Estimates, from a fitted model

IIRC the ML-estimated highest phonon frequency of Te2CuF is around 281 cm⁻¹. IIRC the ML-estimated highest phonon frequency of CuCl1.2F0.8 is around 495 cm⁻¹. IIRC the ML-estimated highest phonon frequency of SnBa2NCl5 is around 683 cm⁻¹. IIRC the ML-estimated highest phonon frequency of ZnHo2O4 is around 705 cm⁻¹. IIRC the ML-estimated highest phonon frequency of BeGeH12O6F6 is around 2808 cm⁻¹.